These calculated values have been blurred a little, so none is exact.

As for P-doped hcp-Co at 800 K, the Gibbs energy of GB segregation with approximate r2SCAN meta-GGA comes out at 0.15 eV.
In this work, the Gibbs energy of GB segregation for Zn in Al at 850 K at the approximate r2SCAN meta-GGA level is about 0.06 eV.
With the approximate r2SCAN meta-GGA functional, the Gibbs energy of GB segregation for a solid solution of oxygen in rhodium at a temperature of 500 K works out to -1.05 eV.
The Gibbs energy of GB segregation that approximate r2SCAN meta-GGA assigns to a solid solution of magnesium in molybdenum at a temperature of 450 K is -0.72 eV.
Next is a solid solution of calcium in ruthenium at a temperature of 600 K, where approximate r2SCAN meta-GGA puts the Gibbs energy of GB segregation at -0.7 eV.
What does approximate r2SCAN meta-GGA give for the Gibbs energy of GB segregation of Hg-doped hcp-Co at 500 K? about -0.36 eV.
With the approximate r2SCAN meta-GGA functional, the Gibbs energy of GB segregation for Fe in Ni at 600 K works out to -0.34 eV.
The approximate r2SCAN meta-GGA value of the Gibbs energy of GB segregation for a solid solution of copper in platinum at a temperature of 500 K is about 0.1 eV.
The Gibbs energy of GB segregation for a solid solution of rhodium in molybdenum at a temperature of 400 K, according to approximate r2SCAN meta-GGA, is about -1.46 eV.
Entry for Cl in Ag at 900 K: approximate r2SCAN meta-GGA Gibbs energy of GB segregation = about -0.12 eV.
The short answer is that the approximate r2SCAN meta-GGA Gibbs energy of GB segregation for a solid solution of ruthenium in titanium at a temperature of 400 K is about -0.8 eV.
In this work, the Gibbs energy of GB segregation for Al in Ta at 800 K at the approximate r2SCAN meta-GGA level is about -0.62 eV.
As for a solid solution of calcium in tantalum at a temperature of 900 K, the Gibbs energy of GB segregation with approximate r2SCAN meta-GGA comes out at -1.22 eV.
System: a solid solution of lead in ruthenium at a temperature of 400 K; functional: approximate r2SCAN meta-GGA; Gibbs energy of GB segregation: -1.1 eV.
The approximate r2SCAN meta-GGA prediction for the Gibbs energy of GB segregation of Bi in Co at 850 K is -1.6 eV.
